# ML estimates for known or invented materials (not first-principles results)

[ML-r²SCAN+rVV10] C11H7O3Re [P-1, no. 2]: vibrational free energy at 50 K = 191 meV/atom
[ML-r²SCAN] CuPtS2 [C2/m]: vibrational free energy at 50 K = 40 meV/atom
[ML-r²SCAN+U] MnTeO3 [Pnma]: vibrational free energy at 50 K = 57 meV/atom
[ML-r²SCAN] MgHgZn2O4 [I-42m, no. 121]: vibrational free energy at 50 K = 57 meV/atom
[ML-r²SCAN+U] HfMg2MnCr2SbO13 [Pnma, no. 62]: vibrational free energy at 50 K = 77 meV/atom
[ML-r²SCAN] UTiNb2O10 [Fddd, no. 70]: vibrational free energy at 50 K = 68 meV/atom
[ML-r²SCAN] NbPO4 [C2/c]: vibrational free energy at 50 K = 87 meV/atom
[ML-r²SCAN] NbMn4Fe [F-43m]: vibrational free energy at 50 K = 36 meV/atom
[ML-r²SCAN+rVV10] Ba2BiFeSe5 [Pnma, no. 62]: vibrational free energy at 50 K = 21 meV/atom
[ML-r²SCAN] Ca2FeAlO6 [Cm]: vibrational free energy at 50 K = 68 meV/atom
[ML-r²SCAN] MgZrIr2 [Fm-3m]: vibrational free energy at 50 K = 34 meV/atom
[ML-r²SCAN] MgCaMo2O8 [I-4m2, no. 119]: vibrational free energy at 50 K = 70 meV/atom
[ML-r²SCAN] MgSn(BTe3)2 [R-3, no. 148]: vibrational free energy at 50 K = 33 meV/atom
[ML-r²SCAN+rVV10] Cu2In2Se3S [C2, no. 5]: vibrational free energy at 50 K = 27 meV/atom
[ML-r²SCAN] Ga3PdO6 [R-3, no. 148]: vibrational free energy at 50 K = 68 meV/atom
[ML-r²SCAN] C3Ni4Ge4 [Immm, no. 71]: vibrational free energy at 50 K = 57 meV/atom